Properties predicted by machine learning for possibly hypothetical materials (not simulated directly).

Crystal & Space group & Theory & Reflectance at the local minimum of the reflection spectrum [%] \\
\hline
LaCa2Mn2 & I4/mmm & ML-r²SCAN & 46.0 \\
Ag2Mn3S6 & C2/m & ML-r²SCAN & 29.2 \\
Nb2PdTe6 & C2/m & ML-r2SCAN+rVV10 & 39.1 \\
CaAgSb$_2$ & P4/nmm, tetragonal & ML-r²SCAN & 25.2 \\
In$_2$Ga$_9$Sn & P4/mmm, tetragonal & ML-r²SCAN & 81.0 \\
AgLuWO$_6$ & I4/mmm, tetragonal & ML-r²SCAN & 12.7 \\
Se$_2$AuBa$_3$ & Cm, monoclinic & ML-r²SCAN & 9.4 \\
BaRh2GeP & I4mm & ML-r²SCAN & 36.5 \\
CaYZr5Ti4Ir6 & Pmm2 & ML-r²SCAN & 45.4 \\
Ti$_5$Ru$_4$Pd & P4/mmm, tetragonal & ML-r²SCAN & 51.5 \\
Hf$_2$Pd$_3$Ir & P4mm, tetragonal & ML-r²SCAN & 39.6 \\
BiCoRhO$_6$ & P312, trigonal & ML-r2SCAN+U & 16.3 \\